Estimates, from a fitted model

# ML-estimated θ_D [kelvins]; ML-estimated polycrystalline Young's modulus [GPa]; ML-estimated highest optical phonon frequency [cm⁻¹]
Co$_3$DyH$_6$ 466 150 1553
SiTe$_2$Cu$_2$Se 235 65 392
Al$_{41}$Ti$_8$ 562 160 375
VGe$_2$Cu 407 180 301
MgSi4N5 834 280 997
N$_2$NiCe 433 210 643
Ta3GaSe6 219 90 306
Na10Si6Sn3 264 29 414